compound & theory & remark & Young's modulus [GPa] \\
\hline
amorphous AsTeSe (atomic ratio As:Te:Se = 11:42:47) & ML-r2SCAN+rVV10 & a learned potential made the glass & 16.3 \\
amorphous Ge20Te54S15Se11 & ML-r2SCAN+rVV10 & a learned potential made the glass & 18.2 \\
amorphous Hf62Al18Zr16Nb4 oxide & ML-r2SCAN+rVV10 & a learned potential made the glass & 147 \\
amorphous Co80B10Y10 & ML-r²SCAN & a learned potential made the glass; the modulus is about 15% above a fully relaxed glass's & 127 \\
amorphous Te–Hf–O (25.3 at.% Te, 8 at.% Hf and 66.7 at.% O) & ML-r2SCAN+rVV10 & a learned potential made the glass & 55 \\
amorphous ZrNbTa (atomic ratio Zr:Nb:Ta = 69:18:13) & ML-r²SCAN & a learned potential made the glass; the modulus is about 15% above a fully relaxed glass's & 70 \\
amorphous Al–Si–Ba–O (17.2 at.% Al, 16.5 at.% Si, 3.7 at.% Ba and 62.5 at.% O) & ML-r2SCAN+rVV10 & a learned potential made the glass & 79 \\
amorphous Ge32Na26Si23La19 oxide & ML-r2SCAN+rVV10 & a learned potential made the glass & 62 \\
amorphous Zr–Y–Si–O (20.4 at.% Zr, 7.6 at.% Y, 6.6 at.% Si and 65.4 at.% O) & ML-r2SCAN+rVV10 & a learned potential made the glass & 120 \\
amorphous MoTiNiCo (atomic ratio Mo:Ti:Ni:Co = 51:24:19:6) & ML-r²SCAN & a learned potential made the glass; the modulus is about 15% above a fully relaxed glass's & 136 \\
amorphous Si–B–O–N (22.6 at.% Si, 14.5 at.% B, 54.7 at.% O and 8.2 at.% N) & ML-r2SCAN+rVV10 & a learned potential made the glass & 59 \\
amorphous CoNiHf (atomic ratio Co:Ni:Hf = 63:25:12) & ML-r²SCAN & a learned potential made the glass; the modulus is about 15% above a fully relaxed glass's & 147 \\